Rough figures, taken from calculations and perturbed at random

β-gallium sesquioxide (No. 12), defect pair of gallium-site zinc and gallium-site beryllium | approximate HSE06 (remark: the host may rearrange around Be_Ga–Zn_Ga(+2); the host may rearrange around Be_Ga–Zn_Ga(+1)) | double donor level (+1/+2) above Ev 1.09 eV
monoclinic hafnium(IV) oxide (No. 14), defect pair of hafnium-site niobium and hafnium-site lutetium | approximate HSE06 | acceptor ionization energy (-1/0) 4.24 eV
rutile germanium(IV) oxide, defect pair of an interstitial hydrogen atom and a germanium vacancy | approximate HSE06 (remark: the host may rearrange around v_Ge–H_i(0); v_Ge–H_i can rearrange into a lower defect) | transition level (-2/0) above Ev 1.58 eV
monoclinic ZrO2 (P21/c), C on O's site next to Sc on Zr's site | approximate HSE06 (remark: C_O–Sc_Zr(+3) has rearranged away from the named sites) | transition level (+1/+3) above Ev 2.96 eV
cubic diamond (carbon), tin-vacancy complex | approximate HSE06 | double donor level (+1/+2) above Ev 0.33 eV
hexagonal gallium mononitride, defect pair of gallium-site zinc and gallium-site scandium | approximate HSE06 | acceptor ionization energy (-1/0) 0.3 eV
4H-SiC (P63mc), C on Si's site next to O on C's site | approximate HSE06 | donor level (0/+1) above Ev 2.7 eV
ZrSiO4 (I41/amd), Al on Si's site next to F on O's site | approximate HSE06 | acceptor ionization energy (-1/0) 6.4 eV
wurtzite zinc monoxide (No. 186), defect pair of oxygen-site nitrogen and zinc-site silver | approximate HSE06 | acceptor ionization energy (-1/0) 1.06 eV
α-aluminum(III) oxide (No. 167), defect pair of an interstitial hydrogen atom and aluminum-site hafnium | approximate HSE06 | transition level (0/+2) above Ev 4.21 eV
alpha-quartz silicon(IV) oxide, defect pair of an interstitial lithium atom and silicon-site magnesium | approximate HSE06 (remark: the host may rearrange around Mg_Si–Li_i(+2)) | double donor level (+1/+2) above Ev 0.65 eV
zircon-type hafnium(IV) silicate, hafnium-site yttrium | approximate HSE06 | acceptor ionization energy (-1/0) 0.71 eV
w-aluminium nitride, defect pair of an aluminum vacancy and aluminum-site zinc | approximate HSE06 (remark: Zn_Al–v_Al can rearrange into a lower defect) | acceptor ionization energy (-1/0) 1.94 eV
zinc-blende gallium(III) antimonide, defect pair of an antimony vacancy and gallium on the antimony site | approximate HSE06 (remark: Ga_Sb–v_Sb(-3) can rearrange into a lower defect; the host may rearrange around Ga_Sb–v_Sb(-3); Ga_Sb–v_Sb can rearrange into a lower defect) | transition level (-3/-1) above Ev 0.7 eV
beta-trisilicon tetranitride (No. 176), defect pair of a nitrogen vacancy and silicon-site magnesium | approximate HSE06 | triple acceptor level (-3/-2) above Ev 4.2 eV
diamond cubic elemental silicon (No. 227), defect pair of a substitutional zinc impurity and a substitutional boron impurity | approximate HSE06 (remark: at or just beyond a band edge in HSE06) | triple acceptor level (-3/-2) above Ev 1.43 eV
monoclinic ordered Hf0.5Zr0.5O2 (No. 7), defect pair of zirconium-site yttrium and oxygen-site nitrogen, atomically ordered alloy | approximate HSE06 | transition level (-2/0) above Ev 1.86 eV
2H-moly disulfide (No. 194), defect pair of a molybdenum vacancy and sulfur-site fluorine | approximate HSE06 | double acceptor level (-2/-1) above Ev 1.19 eV
cubic gallium monoarsenide, defect pair of arsenic-site silicon and gallium on the arsenic site | approximate HSE06 | double acceptor level (-2/-1) above Ev 0.79 eV
zinc-blende ZnSe, defect pair of a selenium vacancy and zinc-site aluminum | approximate HSE06 (remark: the host may rearrange around Al_Zn–v_Se(-1)) | transition level (-1/+1) above Ev 2.3 eV
A-lanthanum sesquioxide, defect pair of lanthanum-site hafnium and lanthanum-site aluminum | approximate HSE06 (remark: the host may rearrange around Al_La–Hf_La(+2)) | double donor level (+1/+2) above Ev 0.21 eV
cubic cadmium(II) telluride, defect pair of a cadmium vacancy and tellurium-site phosphorus | approximate HSE06 (remark: the host may rearrange around P_Te–v_Cd(-1); P_Te–v_Cd can rearrange into a lower defect) | double acceptor level (-2/-1) above Ev 0.68 eV
cubic yttrium sesquioxide (No. 206), defect pair of yttrium-site germanium and yttrium-site aluminum | approximate HSE06 (remark: some electrons of Al_Y–Ge_Y(-3) may be the host's own; some electrons of Al_Y–Ge_Y(-5) may be the host's own; Al_Y–Ge_Y(-5) may not be converged) | transition level (-5/-3) above Ev 5.95 eV
CuAu-I ordered In0.5Ga0.5As (No. 115), indium vacancy, atomically ordered alloy | approximate HSE06 (remark: v_In can rearrange into a lower defect) | acceptor ionization energy (-1/0) -0.28 eV
BN (F-43m), N vacancy | approximate HSE06 (remark: v_N can rearrange into a lower defect) | acceptor ionization energy (-1/0) 4.96 eV
orthorhombic Si2N2O (disilicon dinitride oxide) (No. 36), defect pair of nitrogen-site carbon and silicon-site aluminum | approximate HSE06 (remark: the host may rearrange around Al_Si–C_N(+2)) | transition level (0/+2) above Ev 1.15 eV
bixbyite In2O3 (Ia-3), Al on In's site next to Mg on In's site | approximate HSE06 (remark: the host may rearrange around Al_In–Mg_In(+1); the host may rearrange around Al_In–Mg_In(+2)) | double donor level (+1/+2) above Ev 0.19 eV